ML estimates for materials that may not exist:

Crystal  Space group  Case  Functional  Remark  Result
Ag1 Cs1 F6 Fr4 I12 Ti2  P-3m1  -  ML-r2SCAN and HSE06  -  high-frequency dielectric constant 3.8
Cs5BiMo4O16  C2/c  O vacancy, in the growth that favours it most  ML-r2SCAN with HSE06 band edges  further charges may be stable  defect formation energy with E<sub>F</sub> halfway between the VBM and CBM 0.5 eV
Fe2 Ga3 Ge2 Zn1  P2<sub>1</sub>/c  -  ML-r²SCAN  -  formation energy from the elements 0.0 eV per atom
Br4 Cs1 Na2 Tl1  P2/m  -  ML-r2SCAN+rVV10  -  electron band mass 0.6 mₑ
Fe1 Hf1 Rh1 Sn1  F-43m  -  ML-r2SCAN, quasi-harmonic to first order  -  r2SCAN-calculated average linear thermal expansivity at T = 300 K 10 ppm/°C
amorphous C84H16 at 2.656 g/cm³  -  -  ML-r2SCAN+rVV10  a learned potential made the glass  Young's modulus 475 GPa
Ba3GaTiN4  Cmcm  -  ML-r²SCAN  -  predicted band gap E<sub>g</sub> 0.0 eV
P4 Ru1 Si4  P1  at T = 300 K  ML-r²SCAN  -  lattice thermal conductivity κ<sub>pure</sub> of isotopically pure material 42 W m⁻¹ K⁻¹
amorphous In64Ni28Si8  -  -  ML-r²SCAN  a learned potential made the glass  volumetric mass density 7.4 g cm⁻³
CaAuAl4  Cmcm  (112) surface  ML-r²SCAN  -  surface energy γ 1.0 J m⁻²
YSi2  Cmce  (100) surface  ML-r²SCAN  -  surface energy γ 0.9 J m⁻²
NbCl<sub>4</sub> (niobium(IV) chloride)  C2/m  -  ML-r2SCAN+rVV10  without LO-TO splitting  highest Γ-point phonon frequency 398 cm-1
Ge4 Hf1 Ir1 Ni4 Zn4  Immm  -  ML-r²SCAN  -  predicted band gap E<sub>g</sub> 0.0 eV
Mo1 O6 Sn3  C2/c  -  ML-r2SCAN+rVV10, averaged at 300 K  -  average effective mass of holes 2.5 mₑ
Ca1 Ge2 Mg2 Rh2  R-3m  -  ML-r²SCAN  -  plasma frequency ω<sub>p</sub> 4.8 eV
Cd1 Cl1 O15 Rb4 V5  P4  -  ML-HSE06, on the structure from r2SCAN  -  high-frequency dielectric constant (HSE06) 3.1